A fitted model's guesses for possibly hypothetical materials.

ML-r2SCAN predicts that the (041) surface of Ti2Ru5B4 (space group Pbam) has a work function of 4.64 eV.